Rough figures, taken from calculations and perturbed at random

Within approximate HSE06, interstitial W atoms, q = +2 in Sc2O3 (bixbyite, unpaired electrons: 2) is found to have a kinetic barrier to long-range diffusion (in all three dimensions) of 2.58 eV.